Estimates, from a fitted model

# ML-estimated total thermal conductivity [W/(m K)]; ML-estimated highest Raman-active frequency [cm⁻¹]; ML-estimated atomic volume [Å³/atom]
ZnAgAs3S6, 0.8 407 22.1
ScZn₄GaO₇, 12 657 11.70
FeTeO₄, 5.0 820 11.92
Be₃BrN₃, 10 1399 12.05
LiY0.96Lu0.04F4, 5.3 467 11.93
K₂ZrWO₆, 5.6 891 13.53
InSn, 48 110 27.0
NaLiCl₂, 3.1 241 19.92
Bi₆I₇ (C2/m), 0.71 128 39.9
Sc₆FeTe₁.₄Se₀.₆, 2.0 272 21.2
Ba₂Te₂P₂S₅O₁₂, 1.3 1089 17.52
CaBe₂Sb₂, 7.3 452 21.7
Al₃Co₅O₁₂ (Ia3̄d), 10 772 9.15
Ir₂Se₃, 6.8 262 18.23
N₂ZrTeO₆ (R3), 2.1 1427 14.46
SSe4SiSr3, 0.8 499 27.1
AsNF2, 1.9 1127 15.82
Zn₀.₈Fe₀.₂S, 4.5 345 19.82
PAuS₃, 2.3 604 24.5
TlAs, 3.9 175 28.5
PdP₇, 6.6 513 18.49
K2ZrY2Mo4O18, 2.5 931 14.51
RbPb₂Cl₅, 0.47 218 28.5
Ni3.84P3S0.16 (Cmcm), 16 442 12.30
Sr₃BaS₄ (Fm3̄m), 4.0 228 28.6
Sr2Mg2ZnC4O13, 2.2 1476 11.03
RbTb(MoO₄)₂, 2.4 942 16.19
RbAlTe₂, 1.1 348 36.0
SnBaO2, 2.0 549 20.1
K₂CuSe₂, 1.1 242 28.2
Cs₂ZnInF₇, 1.3 535 17.45
YAsF₈, 1.9 799 14.42